formula; method; remark; E_v(GaAs0.75Sb0.25) - E_v(In0.3125Al0.1875Ga0.5As) [eV]
GaAsSb (25% Sb)/In0.3125Al0.1875Ga0.5As heterojunction on a (001) AlAs0.25P0.75 substrate; ML-HSE06 with spin–orbit coupling; this method failed a lab check; 0.4